Surrogate-model predictions for known or invented materials:

## TeMoO6 in P-1, no. 2, (103) face
ML-r²SCAN+U results
ionization potential: 8.1 eV

## Be4PoSe3 in I-42m, no. 121, (102) face
ML-r²SCAN+rVV10 results
ionization potential: 5.7 eV

## C5H5CuN6O in P2_1/c, no. 14, (010) face
ML-r²SCAN+rVV10 results
ionization potential: 4.9 eV

## Li2GdSiO3N in Cm, no. 8, (20-1) face
ML-DFT (r2SCAN) results
ionization potential: 4.1 eV

## Mg2Hf3O8 in P4_332, no. 212, (221) face
ML-DFT (r2SCAN) results
ionization potential: 6.4 eV

## CaHf(BO3)2 in R-3, no. 148, (21-31) face
ML-r²SCAN+rVV10 results
ionization potential: 6.8 eV

## Mg2Zn2Cd2Te3Se3 in P4_2/mnm, no. 136, (110) face
ML-DFT (r2SCAN) results
ionization potential: 5.8 eV

## NaCa3Pa2H6Br12 in Fdd2, no. 43, (111) face
ML-r²SCAN+rVV10 results
ionization potential: 4.2 eV

## Na2CS3 in Pnnm, (310) surface
ML-DFT (r2SCAN) results
ionization potential: 5.1 eV

## Li2GeN2 in P21/c, (11-3) surface
ML-DFT (r2SCAN) results
ionization potential: 4.2 eV

## VFe2NbC2O4F12 in C2/c, no. 15, (010) face
ML-r²SCAN+rVV10 results
ionization potential: 6.3 eV

## BiYO3 in Pnma, no. 62, (100) face
ML-DFT (r2SCAN) results
ionization potential: 5.3 eV

## Sn3H4C3O8 in P-1, no. 2, (01-1) face
ML-DFT (r2SCAN) results
ionization potential: 5.8 eV

## NaIrSe2 in R-3m, no. 166, (0001) face
ML-r²SCAN+rVV10 results
ionization potential: 2.0 eV

## ZrHg4GeO8 in Fddd, no. 70, (001) face
ML-DFT (r2SCAN) results
ionization potential: 6.6 eV

## SrMnSi2O6 in C2/c, no. 15, (110) face
ML-r²SCAN+U results
ionization potential: 5.6 eV

## BaPt2S3 in P4_12_12, no. 92, (103) face
ML-DFT (r2SCAN) results
ionization potential: 4.5 eV

## Zn2AlNbO6 in P6_3mc, no. 186, (10-10) face
ML-DFT (r2SCAN) results
ionization potential: 6.5 eV

## Mg2SnS2Br2 in P2_1/c, no. 14, (10-2) face
ML-r²SCAN+rVV10 results
ionization potential: 5.5 eV

## RbNaMnS2 in I-4m2, no. 119, (001) face
ML-DFT (r2SCAN) results
ionization potential: 2.3 eV

## HgFe2O4 in Fd-3m, no. 227, (100) face
ML-DFT (r2SCAN) results
ionization potential: 5.5 eV

## K2Be3GeTe3Se2S in Cm, no. 8, (110) face
ML-r²SCAN+rVV10 results
ionization potential: 4.9 eV

## Cu2HfO3 in R3c, (10-14) surface
ML-DFT (r2SCAN) results
ionization potential: 4.8 eV

## Zn4Ag2WCO10 in Pmma, (011) surface
ML-r²SCAN+rVV10 results
ionization potential: 5.8 eV

## TlAs2Se3 in C2/m, no. 12, (001) face
ML-r²SCAN+rVV10 results
ionization potential: 4.7 eV

## AgMgF6 in P-1, no. 2, (110) face
ML-DFT (r2SCAN) results
ionization potential: 9.1 eV

## Si4CN4 in Pna2_1, no. 33, (100) face
ML-DFT (r2SCAN) results
ionization potential: 6.0 eV

## Tl2IrO3 in Cmcm, no. 63, (110) face
ML-DFT (r2SCAN) results
ionization potential: 4.0 eV

## AgAl5Se8 in F-43m, no. 216, (211) face
ML-DFT (r2SCAN) results
ionization potential: 5.7 eV

## Na3Y3(CS3)4 in P6_3mc, no. 186, (10-10) face
ML-r²SCAN+rVV10 results
ionization potential: 5.5 eV

## CaTiTeO6 in P2_1/c, no. 14, (20-1) face
ML-DFT (r2SCAN) results
ionization potential: 7.0 eV

## PbLaCuS3 in Pnma, no. 62, (121) face
ML-r²SCAN+rVV10 results
ionization potential: 4.7 eV